Approximate values from a learned model for known or invented materials (not first-principles results)

[ML-DFT-r2SCAN] Sr3Au2Ga9 in Immm: cohesion energy = 3.20 eV/atom
[ML-DFT-r2SCAN] CeNi3P2 in Pmmn: cohesion energy = 5.05 eV/atom
[ML-DFT-r2SCAN] RbSb2O6 in C2/m: cohesion energy = 3.99 eV/atom
[ML-r²SCAN+rVV10] Mn2Ag in Cmcm: cohesion energy = 3.28 eV/atom